Surrogate-model predictions

ML-estimated r²SCAN+rVV10 run on film of In(101) on scheelite-structured CaWO₄(112) (remark: this method failed a lab check: a work of adhesion's change between two substrates) finished: work of separation = 0.43 J/m²
ML-estimated r²SCAN+rVV10 run on P6/mmm YGa₂(112̄0) on top of P6₃/mmc Sr(0001) finished: work of separation = 1.98 J/m²
ML-estimated r²SCAN+rVV10 run on P4/mmm FePt(001) on I4/mcm Hf2Ge(112) finished: work of separation = 4.13 J/m²
ML-estimated r²SCAN+rVV10 run on P4/nmm LaOF(101) on R-3m KTbS2(0001) finished: work of separation = 0.34 J/m²
ML-estimated r²SCAN+rVV10 run on Pm-3n Nb3Pt(110) on Cmcm TiSi2(021) finished: work of separation = 4.32 J/m²
ML-estimated r²SCAN+rVV10 run on Cmcm YGe(111) on top of P2₁/m MoTe₂(001) finished: work of separation = 0.78 J/m²
ML-estimated r²SCAN+rVV10 run on Pm3̄m AuZn(100) on top of R3̄m RbLaS₂(101̄4) (remark: this method failed a lab check: work of separation) finished: work of separation = 0.78 J/m²
ML-estimated r²SCAN+rVV10 run on R3c BaB₂O₄(112̄0) on top of P3̄m1 SrZn₂P₂(0001) finished: work of separation = 0.74 J/m²
ML-estimated r²SCAN+rVV10 run on Im3̄m Mo(110) on top of F4̄3m GaAs(111)A (remark: this method failed a lab check: work of separation) finished: work of separation = 2.59 J/m²
ML-estimated r²SCAN+rVV10 run on I4/mmm VNi₃(112) on top of I4/mmm SrO₂(001) (remark: this method failed a lab check: work of separation) finished: work of separation = 4.19 J/m²
ML-estimated r²SCAN+rVV10 run on P6/mmm ThNi2(0001) on R-3c Al2O3(11-23) (remark: this method failed a lab check: work of separation) finished: work of separation = 1.85 J/m²
ML-estimated r²SCAN+rVV10 run on P3̄m1 MgBr₂(0001) on top of P6₃/mmc MoS₂(0001) finished: work of separation = 0.25 J/m²
ML-estimated r²SCAN+rVV10 run on Fm-3m Ni(110) on Pnma SnS(100) (remark: this method failed a lab check: work of separation) finished: work of separation = 1.77 J/m²
ML-estimated r²SCAN+rVV10 run on P6₃/mmc Ti₂GaN(0001) on top of P6₃/mmc Cr₂AlC(0001) finished: work of separation = 5.75 J/m²
ML-estimated r²SCAN+rVV10 run on Ibam V6Si5(010) on Cmc21 MoP2(010) finished: work of separation = 2.63 J/m²
ML-estimated r²SCAN+rVV10 run on Cmcm HfSi2(010) on Pm-3m HoRh(110) finished: work of separation = 3.56 J/m²